Machine-learning estimates, not calculations

Crystal; Symmetry; Case; Theory; Remark; Result
polar orthorhombic HfO2; -; vacant Hf site next to W at a site normally held by Hf; estimated HSE06; shallow levels aren't counted; ε(+1/0) measured down from the conduction band edge 4.54 eV
4H-SiC; P63mc; interstitial N next to interstitial Na; ML-HSE06; -; energy released by the reaction N_i(+1) + Na_i(+1) → N_i–Na_i(+2) 0.07 eV
2H-MoS2; P63/mmc; substitutional selenium on the sulfur sublattice next to a tellurium atom occupying a sulfur site; ML-estimated HSE06; -; binding energy (positive if they attract) (Se_S(0) + Te_S(0) → Se_S–Te_S(0)) -0.11 eV
α-quartz SiO2; -; interstitial Li next to interstitial O; ML-estimated HSE06; -; complex binding energy with E_F at mid-gap 2.14 eV
monoclinic ZrO2; -; one Ta atom in place of a host Zr atom and an extra N atom between lattice sites on neighbouring sites; ML-predicted HSE06; -; complex binding energy with E_F at the host's own trapped hole's level -0.14 eV
Hf0.5Zr0.5O2 in hafnia's polar orthorhombic form, with Hf and Zr in alternate (001) planes; -; complex of boron in place of one zirconium atom and an extra, interstitial cobalt atom; ML-estimated HSE06; -; binding energy evaluated at the conduction band's bottom 1.24 eV
wurtzite GaN; P63mc; Co interstitial as a nearest neighbour of the Zn_Ga substitutional defect; ML-predicted HSE06; -; binding energy of the +2 complex 1.6 eV
wurtzite BeO; P63mc; Y at a site normally held by Be and B on the Be sublattice side by side; ML-estimated HSE06; shallow levels aren't counted; transition level for -3/-4 relative to the VBM 9.15 eV